Estimates, from a fitted model

Columns: ML-estimated band gap [eV]; ML-estimated characteristic Debye temperature [kelvin]; ML-estimated highest phonon frequency [cm⁻¹]; ML-estimated polycrystalline bulk modulus [gigapascals]; ML-estimated CTE [10⁻⁶/K]
ReNaSeO₅ is 3.10 237 960 28.4 26.7
Nd₁.₉Ce₀.₁CuO₄ is 1.77 402 550 139 12.5
ZnCu₂Ge₄TeSe₉ is 1.44 218 280 38.9 9.7
Zn₀.₉₂Mn₀.₀₈O (P6₃mc) is 3.32 414 590 140 4.6
Ba₂H₂Bi₄O₉ is 2.89 213 1700 39.9 17.2
Bi₁.₇Sb₀.₃O₃ is 2.80 230 660 55 13.6
Ag₆Hg₉Pr₂S₁₇Sn is 1.60 175 350 49.1 13.5
In₀.₁Ga₀.₉Sb is 0.63 260 230 55 6.6
BaZnSe0.7S0.3O is 3.09 258 620 61 14.6
MgCuSbSe₃ is 1.15 227 260 43.6 13.8
Cs₂EuGeS₄ is 2.38 173 390 23.7 21.4
SmCl0.98Br0.02O (P4/nmm) is 4.80 316 490 83 16.4
Rb₂AgBiBr₆ is 2.10 139 180 23.4 25.2
Sb₀.₆₅P₀.₃₅ (Cmce) is 0.03 186 320 30.9 10.4
MnSnS₃ is 1.54 259 340 42.2 12.0
Cs₂Rb₄Mn₂SeBr₁₄ is 2.28 129 230 13.8 34.9
MnRh₈Pb₄O₁₈F₈ is 1.02 296 740 105 9.7
Tl₂HgSb₄S₈ is 1.66 157 340 23.6 18.4
CuSiIn₀.₃P₀.₇S is 1.71 366 560 84 8.5
NaZn₂BBr₂O₃ is 5.88 225 1300 29.2 17.7
In0.9Ga0.2As0.1P0.8 is 1.29 293 350 68 6.5
Cs6FeC2O6F5 is 3.14 187 1300 29.3 23.9
RbTb0.97Gd0.03Se2 is 2.96 217 180 39.0 16.0
K₆Ta₀.₅₂Nb₃.₄₈S₂₅ is 1.95 218 530 19.3 26.0
Cs₂Ba₂.₉₂Sr₀.₀₈P₄O₁₄ is 6.37 274 1100 37.3 19.4
Nd₂GeSe₄ is 1.40 237 220 60 14.1
Sb1.4P0.6Te3 is 0.50 166 240 33.8 18.5
Na₄Dy₃GaSe₈ is 2.55 224 220 40.7 18.2
Cs₂Te₄MoO₁₂ is 3.22 225 900 35.0 20.7
Ba₃Te₂Cl₂O₆ is 3.96 219 690 37.6 19.2
GdCoO₃ is 1.27 463 670 177 10.0
Cs₄Ga₅As₃Se₁₇ is 2.03 159 320 17.7 21.4